Estimates for ideal, clean interfaces

ML-r2SCAN+rVV10 gives Fm-3m Ag(110) on Pm-3m Ti3InN(110) a work of separation of 3.6 J m⁻².
ML-r2SCAN+rVV10 predicts that the Fe (110)–OsO₂ (110) (rutile type) interface (remark: this method has passed no lab check, and failed one on pairs that react) has a work of separation of 3.4 J m⁻².
ML-r2SCAN+rVV10 predicts that Mg₂Ge (110) grown on KBr (100) has a work of separation of 0.3 J m⁻².
ML-r2SCAN+rVV10 gives the CuAu (101)–BaF₂ (111) (fluorite type) interface (remark: this method failed a lab check: a work of adhesion's change between two substrates) a work of separation of 0.5 J m⁻².
ML-r2SCAN+rVV10 gives HoTl (111) grown on ScB₂ (101̄1) a work of separation of 2.3 J m⁻².
ML-r2SCAN+rVV10 predicts that MgAu (110) grown on Zr₂Ni (110) has a work of separation of 2.6 J m⁻².
ML-r2SCAN+rVV10 predicts that InI (001) grown on Cu₂ZnGeS₄ (110) has a work of separation of 0.5 J m⁻².
ML-r2SCAN+rVV10 gives Pnma SrGd2O4(001) on F-43m NdPdBi(110) a work of separation of 1.2 J m⁻².
ML-r2SCAN+rVV10 gives CoSi (111) grown on IrGe₄ (0001) a work of separation of 3.8 J m⁻².
ML-r2SCAN+rVV10 gives hexagonal C (0001) grown on CaWO₄ (001) (remark: this method failed a lab check: work of separation) a work of separation of 0.3 J m⁻².
ML-r2SCAN+rVV10 gives Ag (111) grown on B₆As (0001) (remark: this method failed a lab check: work of separation) a work of separation of 2.2 J m⁻².
ML-r2SCAN+rVV10 gives Nb₂B₃ (111) grown on ZrH₂ (101) a work of separation of 2.7 J m⁻².